Machine-learning estimates, not calculations

| formula | symmetry | system | method | result |
|---|---|---|---|---|
| h-BN | - | pair made of Cu at the B position and F at an interstitial site | ML-estimated HSE06 | binding energy Eb (neutral pair from neutral constituents, positive if bound) 2.59 eV |
| 2H-WS2 | - | nitrogen–fluorine defect pair (N_S–F_S) | ML-estimated HSE06 | binding energy Eb (Fermi energy at the conduction band edge, positive if bound) 0.23 eV |
| C-type Sc2O3 | - | boron–aluminum defect pair (B_Sc–Al_Sc) | estimated HSE06 | binding energy Eb (Al_Sc⁺ + B_Sc⁺ ⇌ (Al_Sc–B_Sc)²⁺, positive if bound) 0.6 eV |
| α-Al2O3 | R-3c | zirconium–boron defect pair (Zr_Al–B_Al) | estimated HSE06 | binding energy Eb (Fermi energy at mid-gap, positive if bound) 0.5 eV |
| monoclinic HfO2 | P2_1/c | vacancy–iron defect pair (V_O–Fe_Hf) | ML-predicted HSE06 | binding energy Eb (Fe_Hf⁻ + V_O²⁺ ⇌ (Fe_Hf–V_O)⁺, positive if bound) 1.02 eV |
| ordered Hf0.5Zr0.5O2 | Pc | titanium–calcium defect pair (Ti_Hf–Ca_Hf), chemically ordered alloy | ML-predicted HSE06 | binding energy Eb (Ca_Hf⁰ + Ti_Hf⁰ ⇌ (Ca_Hf–Ti_Hf)⁰, positive if bound) 0.47 eV |
| 4H-SiC | P6_3mc | scandium–indium defect pair (Sc_Si–In_Si) | estimated HSE06 | binding energy Eb (Fermi energy at the conduction band edge, positive if bound) -0.51 eV |
| alpha-quartz SiO2 | - | copper–scandium defect pair (Cu_i–Sc_Si) | estimated HSE06 | binding energy Eb (Fermi energy at mid-gap, positive if bound) 1.56 eV |
| diamond cubic Si | Fd-3m | vacancy of Si next to interstitial Ni | ML-predicted HSE06 | binding energy Eb (V_Si⁺ + Ni_i⁰ ⇌ (V_Si–Ni_i)⁺, positive if bound) 1.3 eV |
| diamond-cubic Ge | - | palladium–carbon defect pair (Pd_Ge–C_Ge) | ML-HSE06 | binding energy Eb (C_Ge⁰ + Pd_Ge⁻ ⇌ (C_Ge–Pd_Ge)⁻, positive if bound) 0.37 eV |
| MgO | Fm-3m | Zn on Mg's site next to interstitial F | ML-HSE06 | binding energy Eb (Fermi energy at mid-gap, positive if bound) 0.19 eV |
| monoclinic ZrO2 | - | carbon–selenium defect pair (C_i–Se_O) | ML-predicted HSE06 | binding energy Eb (Se_O²⁺ + C_i⁴⁺ ⇌ (Se_O–C_i)⁶⁺, positive if bound) -0.85 eV |
| wurtzite BeO | P63mc | vacancy of Be next to interstitial Ni | ML-HSE06 | binding energy Eb (V_Be²⁻ + Ni_i²⁺ ⇌ (V_Be–Ni_i)⁰, positive if bound) 4.53 eV |
| bixbyite In2O3 | Ia-3 | Y on In's site next to interstitial F | ML-estimated HSE06 | binding energy Eb (Y_In⁰ + F_i⁰ ⇌ (Y_In–F_i)⁰, positive if bound) 0.48 eV |
| cubic Y2O3 | Ia-3 | Na on Y's site next to interstitial F | estimated HSE06 | binding energy Eb (Fermi energy at the conduction band edge, positive if bound) -0.33 eV |
| zinc-blende ZnS | F-43m | carbon–tantalum defect pair (C_i–Ta_Zn) | ML-HSE06 | binding energy Eb (Ta_Zn⁺ + C_i⁻ ⇌ (Ta_Zn–C_i)⁰, positive if bound) 1.39 eV |
| argutite (GeO2) | - | manganese–calcium defect pair (Mn_i–Ca_Ge) | estimated HSE06 | binding energy Eb (Ca_Ge²⁻ + Mn_i²⁺ ⇌ (Ca_Ge–Mn_i)⁰, positive if bound) 2.26 eV |
| wurtzite AlN | P63mc | interstitial H next to interstitial N | ML-HSE06 | binding energy Eb (H_i⁺ + N_i⁻ ⇌ (H_i–N_i)⁰, positive if bound) 2.5 eV |
| InGaZnO4 (indium gallium zinc oxide) | P2/m | silicon–sodium defect pair (Si_In–Na_In), chemically ordered alloy | ML-predicted HSE06 | binding energy Eb (Na_In⁻ + Si_In⁺ ⇌ (Na_In–Si_In)⁰, positive if bound) 0.9 eV |
| rutile SnO2 | - | scandium–carbon defect pair (Sc_Sn–C_Sn) | surrogate HSE06 | binding energy Eb (C_Sn⁺ + Sc_Sn⁰ ⇌ (C_Sn–Sc_Sn)⁺, positive if bound) 1.19 eV |
| cubic BAs | F-43m | silicon–magnesium defect pair (Si_As–Mg_B) | ML-predicted HSE06 | binding energy Eb (Fermi energy at the conduction band edge, positive if bound) -0.84 eV |
| 2H-WSe2 | - | tantalum–iron defect pair (Ta_W–Fe_W) | surrogate HSE06 | binding energy Eb (Fe_W⁰ + Ta_W⁻ ⇌ (Fe_W–Ta_W)⁻, positive if bound) -0.05 eV |
| beta-Si3N4 | P6_3/m | tantalum–iron defect pair (Ta_Si–Fe_Si) | estimated HSE06 | binding energy Eb (Fe_Si⁻ + Ta_Si⁺ ⇌ (Fe_Si–Ta_Si)⁰, positive if bound) 0.88 eV |
| ZnTe (zinc telluride) | F-43m | tin–lanthanum defect pair (Sn_Zn–La_Zn) | estimated HSE06 | binding energy Eb (neutral pair from neutral constituents, positive if bound) 0.16 eV |
| β-Ga2O3 | C2/m | Li on Ga's site next to interstitial O | surrogate HSE06 | binding energy Eb (Li_Ga²⁻ + O_i²⁻ ⇌ (Li_Ga–O_i)⁴⁻, positive if bound) -1.02 eV |
| zinc-blende AlAs | F-43m | Ba on Al's site next to Sn on Al's site | ML-HSE06 | binding energy Eb (Ba_Al⁰ + Sn_Al⁺ ⇌ (Ba_Al–Sn_Al)⁺, positive if bound) 0.12 eV |
| zinc-blende ZnSe | F-43m | zirconium–manganese defect pair (Zr_Zn–Mn_Zn) | ML-HSE06 | binding energy Eb (Mn_Zn⁰ + Zr_Zn⁺ ⇌ (Mn_Zn–Zr_Zn)⁺, positive if bound) 0.8 eV |
| zinc-blende GaAs | - | hafnium–arsenic defect pair (Hf_Ga–As_Ga) | estimated HSE06 | binding energy Eb (Fermi energy at mid-gap, positive if bound) 0.05 eV |
| wurtzite GaN | P63mc | Na on Ga's site next to interstitial H | estimated HSE06 | binding energy Eb (Fermi energy at mid-gap, positive if bound) 2.24 eV |
| zinc-blende InP | - | barium–barium defect pair (Ba_In–Ba_In) | ML-estimated HSE06 | binding energy Eb (Fermi energy at the valence band edge, positive if bound) 0.12 eV |
| CuAu-type In0.5Ga0.5As | - | magnesium–magnesium defect pair (Mg_In–Mg_Ga), chemically ordered alloy | ML-estimated HSE06 | binding energy Eb (Mg_Ga⁻ + Mg_In⁻ + h⁺ ⇌ (Mg_Ga–Mg_In)⁻, positive if bound) -0.07 eV |
| HfSiO4 | I4_1/amd | copper–antimony defect pair (Cu_i–Sb_Hf) | ML-estimated HSE06 | binding energy Eb (Fermi energy at mid-gap, positive if bound) -0.21 eV |